Learned estimates of DFT results for materials that may not exist (not first-principles results)

* CdMgSe2 in R3m, #160, (10-11) face, from the bulk band edges: ML-r2SCAN+rVV10 E_vac − E_VBM 6.27 eV
* MoSr2O5 in Pnma, #62, (001) face, from the bulk band edges: ML-HSE06 hybrid DFT E_vac − E_VBM 5.06 eV
* SrGeS3 in C2/m, #12, (001) face, from the bulk band edges: ML-HSE06 hybrid DFT E_vac − E_VBM 5.56 eV
* ZnCa3Te4 in P-43m, #215, (100) face, from the bulk band edges: ML-HSE06 hybrid DFT E_vac − E_VBM 6.26 eV